Output of a DFT surrogate for known or invented materials (not simulated directly):

Q: What does ML-r2SCAN+rVV10 shifted to the HSE06 gap give for AcSc3Rh3I2Cl19 (space group No. 63)?
A: The direct absorption onset at α = 1 μm⁻¹ is 2.62 eV.

Q: What does ML-r2SCAN shifted to the HSE06 gap give for RuSeO (space group No. 198)?
A: The theoretical maximum power conversion efficiency of a 0.5 μm thick solar cell from direct absorption is 19.7 %.

Q: What does ML-r2SCAN+rVV10 give for Zr6Rh23 (space group Fm-3m)?
A: The D_calc is 11.0 g/cm³.

Task: estimate the ML-HSE06 with spin–orbit coupling result for In0.25Al0.75As/In0.5Al0.5As on GaAs(110).
Answer: estimated bandgap of In0.25Al0.75As 1.62 eV

Task: estimate the ML-r2SCAN result for Pd8In2Ga (space group No. 71).
Answer: localised surface plasmon Q factor (−ε1/ε2) for 633 nm light 0.45

Task: estimate the ML-r2SCAN result for Zr8V12Co2BiN3 (space group No. 150).
Answer: mean sound speed 3.46 km/s

Q: What does ML-r2SCAN give for TaPtPd (space group No. 63)?
A: The DFT+SOC formation energy is -0.63 eV per atom.

Q: What does ML-r2SCAN give for Y3Zn2Al4 (space group No. 12)?
A: The ε2 at 1 eV excluding the intraband (Drude) term is 21.7.

Q: What does ML-r2SCAN give for YCrN3 (space group No. 40)?
A: The highest long-wavelength LO phonon frequency ωLO is 1061 cm^-1.

Task: estimate the ML-r2SCAN+rVV10 result for K2ZnBr4 (space group No. 14).
Answer: estimated hydrostatic deformation potential of the gap (dE_g/dlnV) -0.40 eV

Q: What does ML-r2SCAN give for Pd4Mg3Ag (space group P4/mmm)?
A: The universal elastic anisotropy index is 2.29.

Q: What does ML-r2SCAN give for Mg4Tl3FePd7 (space group P21212)?
A: The rms band velocity at the Fermi level is 5.37 ×10⁵ m/s.